Crystal; Symmetry; Case; Method; Result
tetragonal Nd5AsS4; I4/mmm; (112) slab; an ML model of the study of adsorption in HSE06+D4 (starting from r2SCAN+rVV10's structures); adsorption energy of O by HSE06+D4 -0.68 eV
rhombohedral LiCrGe2O6; R-3; -; ML-r2SCAN+U; energy of formation -2.11 eV per atom